NaHTe [P2₁/m, #11]; ML-r2SCAN+rVV10; estimated electronic band gap 2.30 eV
Ge₀.₀₄Te₀.₃₄Se₀.₆₂ glass; ML-r2SCAN with HSE06's shift (remark: a learned potential made the glass; this method failed a lab check); estimated Tauc optical gap 0.93 eV